# Estimates from a network trained on simulations for possibly hypothetical materials (not simulated directly)

## orthorhombic Mn2P4S13 (space group C2221)
ML-r²SCAN+U results
energy separation to the next valence band of the same spin: 0.01 eV

## tetragonal francium manganese fluoride (Fr3MnF7) (space group P4/mbm)
ML-r²SCAN+U results
energy separation to the next valence band of the same spin: 0.00 eV

## trigonal K2Mn(PO4)2 (space group P-3)
ML-r²SCAN+U results
energy separation to the next valence band of the same spin: 0.00 eV

## triclinic CeNpTl8Te4S4 (space group P-1)
ML-r²SCAN+rVV10 results
energy separation to the next valence band of the same spin: 0.11 eV

## monoclinic lithium molybdenum chloride (LiMo3Cl8) (space group P2)
ML-r²SCAN+U+rVV10 results
energy separation to the next valence band of the same spin: 0.01 eV

## tetragonal Mn30GeVO32 (space group P4/mmm)
ML-r²SCAN+U results
energy separation to the next valence band of the same spin: 0.01 eV

## orthorhombic manganese titanium oxide (Mn3TiO8) (space group C2221)
ML-r²SCAN+U results
energy separation to the next valence band of the same spin: 0.02 eV

## tetragonal SrEuCu2S2F2 (space group P4mm)
ML-DFT-r2SCAN results
energy separation to the next valence band of the same spin: 0.00 eV

## monoclinic rubidium uranium bromide (Rb3UBr6) (space group P21/c)
ML-r²SCAN+U+rVV10 results
energy separation to the next valence band of the same spin: 0.00 eV

## monoclinic silver copper indium fluoride (AgCuInF6) (space group C2/c)
ML-DFT-r2SCAN results
energy separation to the next valence band of the same spin: 0.00 eV

## triclinic strontium actinium iridium oxide (SrAcIrO6) (space group P-1)
ML-DFT-r2SCAN results
energy separation to the next valence band of the same spin: 0.03 eV

## triclinic C2H4CuP8O2 (space group P-1)
ML-r²SCAN+rVV10 results
energy separation to the next valence band of the same spin: 0.07 eV

## triclinic copper platinum oxide (Cu6PtO8) (space group P-1)
ML-r²SCAN+U results
energy separation to the next valence band of the same spin: 0.03 eV

## tetragonal SiV4S8 (space group I-4m2)
ML-DFT-r2SCAN results
energy separation to the next valence band of the same spin: 0.01 eV

## MnSiF6 (space group P-1)
ML-r²SCAN+U results
energy separation to the next valence band of the same spin: 0.15 eV

## triclinic KVH2F8 (space group P-1)
ML-r²SCAN+rVV10 results
energy separation to the next valence band of the same spin: 0.09 eV